ML estimates for real and hypothetical materials

[ML-r2SCAN+rVV10] Al25.3Si7.8Ba7.8Hf2.6O36.1N20.3 glass (remark: a learned potential made the glass): mass density = 4.08 g/cm^3
[ML-r2SCAN+rVV10] Cs2NaAsTe3 (110) (space group C2/c, monoclinic): ionization energy = 4.16 eV
[ML-r2SCAN] Mo4SiB (space group P4/mcc): bulk modulus B0 = 275 GPa
[ML-r2SCAN+rVV10] K(110) in contact with Sr-terminated SrHfO3(010) (remark: this method failed a lab check): work of separation (WoS) = 0.41 J/m^2